Formula, Symmetry, Case, Functional, Result
Ni9GaBi2, P4/mmm, -, ML-DFT-r2SCAN, plasmonic quality −ε1/ε2 at 633 nm 0.53
ZnSO4, Cmcm, -, ML-DFT-r2SCAN, hole mass (along c) 2.16 m_e
KNa2Pb3Mg3Al3S12, P2/m, -, "ML-r2SCAN, of the electrons alone, at long wavelengths", refractive index 2.39
BeZn3C4O12, Pnma, at 300 K, ML-DFT-r2SCAN, median lifetime (heat carriers) 6.1 ps